Values estimated by a neural network for real and hypothetical materials

With ML-r2SCAN, we obtain for La$_{2}$Ni$_{2}$Al [Immm, No. 71] a plasma frequency of 3.53 eV. Calculations on a dilute solid solution of platinum in aluminum [P6$_{3}$/mmc, No. 194] with ML-r2SCAN yield a heat of solution from its element of -2.08 eV. With ML-r2SCAN+rVV10 with HSE06 band edges, we obtain for Fe(110)/MgSb$_{2}$O$_{6}$(001) (remark: this method failed a lab check) an electron barrier of 0.37 eV. With ML-r2SCAN+rVV10 with HSE06 band edges, we obtain for a CoAl(110)/Sc$_{2}$O$_{3}$(110) stack an electron barrier of 2.08 eV. With ML-r2SCAN+rVV10 with HSE06 band edges, we obtain for TiSi$_{2}$(001) (Cmcm)/HgCdO$_{2}$(11$\bar{1}$) (remark: this method failed a lab check) an electron barrier of -0.04 eV. Calculations on Pt$_{12}$(BF$_{4}$)(PO$_{4}$)(SO$_{4}$)$_{10}$ [P2, No. 3] with ML-GW (G0W0@HSE06) yield an estimated band gap of 3.23 eV. Calculations on GaP(110) grown on AlSb(111)B with ML-r2SCAN+rVV10 with HSE06 band edges yield a valence offset (film less substrate) of -0.43 eV. With ML-PBE0, we obtain for Sc$_{4}$HfO$_{8}$ [Cmc2$_{1}$, No. 36] a static dielectric constant of 15.5. With ML-r2SCAN with hybrid band edges, we obtain for amorphous Y$_{0.6}$La$_{0.4}$O$_{1.5}$ on a Si substrate (remark: a learned potential made the glass; this method failed a lab check) an electron barrier of 1.72 eV. Calculations on Ca$_{3}$Mo$_{2}$PbO$_{8}$ [Pc, No. 7] with ML-r2SCAN yield a hole mass of 2.78 m_e. Calculations on amorphous silicon-arsenic-tellurium-selenium (7 at.% Si, 2 at.% As, 29 at.% Te and 62 at.% Se) with ML-r2SCAN+rVV10 (remark: a learned potential made the glass) yield a density of 4.60 g/cm³. With ML-r2SCAN, we obtain for a-Zn$_{18.1}$La$_{11.8}$Te$_{7.2}$Al$_{5.1}$O$_{57.8}$ (remark: a learned potential made the glass) a static dielectric constant of 16.8. Calculations on V$_{2}$GaC(0001)/Re(0001) with ML-r2SCAN+rVV10 (remark: this method failed a lab check) yield a work of separation of 5.90 J/m². With ML-r2SCAN+rVV10 with HSE06 band edges, we obtain for the 1T-TaSe$_{2}$–monolayer HfSe$_{2}$ interface (remark: this method failed a lab check) an electron barrier of 0.32 eV. Calculations on La3InS2 [P63/mmc] with ML-r2SCAN yield a phonon-limited resistivity at 300 K of 99 μΩ cm. With ML-r2SCAN+U, we obtain for the (1 0 0) surface of Ti$_{16}$O$_{31}$ [Cm, No. 8] (from the bulk band edges) an ionization energy of 4.47 eV. Calculations on the (001) surface of Pb2HfO4 [I4/mmm] with ML-r2SCAN yield an adsorption energy of H by r2SCAN of 0.78 eV. With ML-DD-r2SCANH with spin-orbit coupling, we obtain for KLa$_{2}$Te$_{6}$Cl$_{9}$ [P1, No. 1] an estimated band gap of 1.98 eV. With ML-r2SCAN+rVV10, we obtain for Sn$_{4}$H$_{12}$N$_{2}$NiO$_{6}$S$_{2}$ [P2$_{1}$/c, No. 14] a mean electron effective mass of 1.42 m_e. With ML-r2SCAN, we obtain for the interface between Ru$_{2}$Si and GaAs(100) an interface energy of 1.13 J/m². With ML-r2SCAN+rVV10 with HSE06 band edges, we obtain for Pbcn MgTe2O5(010) on Fm-3m CaS(100) a valence offset (film less substrate) of -0.51 eV. With ML-r2SCAN+rVV10, we obtain for a Pd(111)/Ta$_{2}$O$_{5}$(111) stack (remark: this method failed a lab check) a work of separation of 1.10 J/m². With ML-HSE06 + spin-orbit coupling, we obtain for Al0.3125Ga0.6875As0.875P0.125/Zn0.875Mg0.125Se on In0.3125Ga0.6875P(110) (remark: this method failed a lab check) an electron barrier from the first layer into the second of -0.24 eV. With ML-r2SCAN+rVV10, we obtain for VMoS$_{4}$ [P2$_{1}$, No. 4] a bulk modulus of 49.1 GPa. Calculations on the junction between BiGaO$_{3}$ and La$_{0.5}$Y$_{0.5}$LuO$_{3}$ (substrate: CaTiO$_{3}$(001)) with an ML model of a dielectric-dependent hybrid + spin-orbit coupling (remark: this method failed a lab check) yield a hole barrier from the first layer into the second of 0.35 eV. Calculations on Cs5RbPtTe2 [Pnma] with ML-r2SCAN+rVV10 yield a hole mass of 5.4 m_e. With ML-r2SCAN, we obtain for a neutral Hg vacancy in Ag2HgGeS4 [P61] (Hg-rich) a formation energy of 1.85 eV. With ML-r2SCAN, we obtain for the (1 1 0) surface of CaAlNbO$_{5}$ [I$\bar{4}$2m, No. 121] (from the bulk band edges) an ionization energy of 6.89 eV. Calculations on a Na(110)/Mo$_{2}$N(001) stack with ML-r2SCAN+rVV10 (remark: this method failed a lab check) yield a work of separation of 1.20 J/m². Calculations on Si$_{2}$BP [Pna2$_{1}$, No. 33] with ML-r2SCAN yield an electronic permittivity by r2SCAN of 11.2. With ML-r2SCAN, we obtain for a-Si$_{26}$Y$_{5.9}$Ta$_{4.8}$O$_{45}$N$_{18.4}$ (remark: a learned potential made the glass) an estimated gap with tail states of 2.90 eV. With ML-HSE06+D3, we obtain for YInTe$_{3}$ [Cmc2$_{1}$, No. 36] an estimated band gap of 1.29 eV.